Task: estimate the ML-r2SCAN+rVV10 with HSE06 band edges result for PtCoO2 (01-12)/CuAlTe2 (001) (remark: this method failed a lab check).
Answer: n-type Schottky barrier 1.49 eV